Machine-learning estimates, not calculations

1. SnS$_{2}$(0001) (P-3m1) covered by InGaSb$_{2}$(112) (P-4m2) [zincblende (110)]: estimated r2SCAN+rVV10 separation work 0.17 J m-2
2. RuAl(110) in contact with LaOBr(001): estimated r2SCAN+rVV10 (remark: this method failed a lab check: a work of adhesion's change between two substrates) ideal work of separation (W$_{sep}$) 0.48 J m-2
3. Tl(0001) on C(110) (diamond structure): estimated r2SCAN+rVV10 (remark: this method failed its lab check) ideal work of separation (W$_{sep}$) 1.58 J m-2
4. MoC(10-10) (P-6m2) covered by Rh$_{2}$P(110) (Fm-3m): estimated r2SCAN+rVV10 separation work 3.72 J m-2